Estimated by a model fitted to DFT

Compound; Theory; Remark; W_sep [J m-2]
Pb(001)/Na₂O(110) stack; estimated r2SCAN+rVV10; this method failed a lab check: a work of adhesion's change between two substrates; 0.7
Ti₃B₄(001) [Immm] on a PdGe(101) [Pnma] substrate; estimated r2SCAN+rVV10; -; 3.2
P63/mmc Ru(0001) on I4/mmm Na2HgO2(001); estimated r2SCAN+rVV10; this method failed a lab check: work of separation; 0.7
YRh₂(100) [Fd3̄m] on a HfGe₂(001) [Cmcm] substrate; estimated r2SCAN+rVV10; -; 3.3